| Crystal | Symmetry | Case | Theory | Remark | Result |
|---|---|---|---|---|---|
| amorphous S47Zn47Au6 oxide | - | - | ML-r2SCAN+rVV10 | a learned potential made the glass | Young's modulus 52.4 GPa |
| W5Si3 on top of AlGaN2(000-1) | - | - | ML-r2SCAN meta-GGA | - | interface energy 1.89 J/m² |
| CaPb2SnB4 | P4/mmm | - | ML-r2SCAN+rVV10 | - | bulk modulus 60 GPa |
| LuBi3O6 | R-3 | F-on-O substitution (FO) | ML-r2SCAN with HSE06 band edges | further charges may be stable | transition level above valence band (+1/0) 2.81 eV |